## HoMgPt₂ (P2₁2₁2)
ML-r²SCAN results
E_form: -1.1 eV per atom

## La6Os2Se2N5 (C2/m)
ML-r²SCAN results
E_form: -1.5 eV per atom

## C₁₀H₄Br₄N₂ (P1̄)
ML-r2SCAN+rVV10 results
E_form: 0.1 eV per atom

## TaAl₂In₃Ga₆Sb₆P₃ (Pmm2)
ML-r²SCAN results
E_form: -0.2 eV per atom

## RaTa8O14 (Pbam)
ML-r²SCAN results
E_form: -2.8 eV per atom

## Sr₃YCoO₆ (R3̄c)
ML-r2SCAN+U+rVV10 results
E_form: -2.9 eV per atom

## BaCa₅As₄ (C2/m)
ML-r2SCAN+rVV10 results
E_form: -1.3 eV per atom

## C₂₃H₄₀Ta₂Ir₅ (P1)
ML-r2SCAN+rVV10 results
E_form: -0.1 eV per atom